Estimated by a model fitted to DFT

{"compound": "Fm-3m NdTe(100)/P21/c TaON(11-1)", "method": "estimated r²SCAN+rVV10", "remark": "this method failed a lab check: work of separation", "work of separation (WoS) [J m-2]": 1.2}
{"compound": "Aea2 Si2CN4(100)/Fm-3m CaTe(100)", "method": "estimated r²SCAN+rVV10", "work of separation (WoS) [J m-2]": 0.9}
{"compound": "Fd-3m MgRh2O4(100) on Pa-3 RuSe2(100)", "method": "estimated r²SCAN+rVV10", "work of separation (WoS) [J m-2]": 1.9}
{"compound": "Fm-3m Pd(111)/Fddd BaAu2P4(001)", "method": "estimated r²SCAN+rVV10", "remark": "this method failed a lab check: work of separation", "work of separation (WoS) [J m-2]": 2.9}
{"compound": "P21/m ZrTe3(001)/I4/mmm In(001)", "method": "estimated r²SCAN+rVV10", "work of separation (WoS) [J m-2]": 0.6}
{"compound": "Cmcm FeAl6(100)/P-4m2 InGaSb2(100) [zincblende (110)]", "method": "estimated r²SCAN+rVV10", "remark": "this method failed a lab check: work of separation", "work of separation (WoS) [J m-2]": 1.3}
{"compound": "Cmcm V2B3(010)/P21/c As2Se3(010)", "method": "estimated r²SCAN+rVV10", "remark": "this method failed a lab check: work of separation", "work of separation (WoS) [J m-2]": 2.5}
{"compound": "Pm-3m FeCo(110)/Fm-3m Na2O(110)", "method": "estimated r²SCAN+rVV10", "remark": "this method failed a lab check: work of separation", "work of separation (WoS) [J m-2]": 1.4}